A fitted model's guesses for real and hypothetical materials:

When RhGa3(111) (space group Pm-3m) is calculated with ML-r²SCAN, the r²SCAN ΔE_ads(O) is -0.06 eV.
When BaSrZn6Pt4(201) (space group C2/m) is calculated with ML-r²SCAN, the r²SCAN ΔE_ads(O) is -0.76 eV.
We ran ML-RPBE on TaAl2(116) (space group I4_1/amd) and found that its ΔE_H (RPBE) is -0.43 eV.
We ran ML-r²SCAN on Ni4GeAs(100) (space group Pnma) and found that its r²SCAN ΔE_ads(O) is 0.77 eV.
When SrAl2O4(100) (space group Pnma) is calculated with an ML model of the study of adsorption in HSE06 (starting from r2SCAN's structures), the adsorption energy E_ads of F at the HSE06 level is -0.10 eV.
When CaPd5P(001) (space group P4/mmm) is calculated with an ML model of the study of adsorption in HSE06 (starting from r2SCAN's structures), the OH adsorption energy (HSE06) is -0.49 eV.
We ran ML-BEEF-vdW, on RPBE's structures on KPt4Si4(101) (space group I422) and found that its ΔE_ads of H* (DFT, BEEF-vdW) is -0.44 eV.
When VNiRuRh(123) (space group Pmmm) is calculated with ML-r²SCAN, the r²SCAN ΔE_ads(S) is -2.80 eV.
We ran ML-BEEF-vdW, on RPBE's structures on O2NiAl(111) (space group P4/mmm) and found that its ΔE_ads of O* (DFT, BEEF-vdW) is 0.02 eV.
When Sr2Al2O5(010) (space group Ima2) is calculated with ML-r²SCAN, the r²SCAN ΔE_ads(H) is 0.01 eV.
When Tm5Nb3V2O20(010) (space group C222) is calculated with ML-r²SCAN, the E_ads of CO (r2SCAN) is -0.55 eV.
We ran ML-r²SCAN on Pt2Ti5Sn4(001) (space group I4/mmm) and found that its r²SCAN ΔE_ads(F) is -0.69 eV.
When Ag2HfO(100) (space group Pnma) is calculated with ML-RPBE, the ΔE_N (RPBE) is -0.13 eV.
We ran ML-RPBE on the (112) surface of Mo5AsSi2 (space group I4/mcm) and found that its ΔE_N (RPBE) is -1.19 eV.
When NdYSc2O6(22-1) (space group Cm) is calculated with an ML model of the study of adsorption in HSE06 (starting from r2SCAN's structures), the adsorption energy E_ads of H at the HSE06 level is 0.44 eV.
When Y2C2Sb(100) (space group C2/m) is calculated with an ML model of the study of adsorption in HSE06+D4 (starting from r2SCAN's structures), the HSE06+D4 adsorption energy of hydrogen is -0.44 eV.
When Fe3OC2(10-10) (space group P6_3/mmc) is calculated with ML-RPBE, the DFT-RPBE OH adsorption energy is -0.24 eV.
When the (110) surface of Ni3Ir2 (space group Immm) is calculated with ML-r²SCAN, the r²SCAN ΔE_ads(O) is 0.27 eV.
When VCoGe(11-21) (space group P-62m) is calculated with ML-RPBE, the ΔE_N (RPBE) is -1.26 eV.
We ran ML-RPBE on the (001) surface of Ba4Sr3Tb6Ni2 (space group I4/mmm) and found that its ΔE_C (RPBE) is 2.42 eV.
We ran an ML model of the study of adsorption in HSE06 (starting from r2SCAN+rVV10's structures) on YbInNb2(210) (space group Pnma) and found that its CO adsorption energy (HSE06) is -2.49 eV.
We ran an ML model of the study of adsorption in HSE06 (starting from r2SCAN's structures) on CuVO2(OH)2(101) (space group C2/c) and found that its CO adsorption energy (HSE06) is -0.52 eV.
We ran an ML model of the study of adsorption in HSE06 (starting from r2SCAN's structures) on Ni3GeTe5(2-1-11) (space group P31m) and found that its adsorption energy E_ads of H at the HSE06 level is 0.02 eV.
We ran ML-r²SCAN on Zr8Ga2Fe15Pt14(116) (space group I-4m2) and found that its r²SCAN ΔE_ads(H) is -0.83 eV.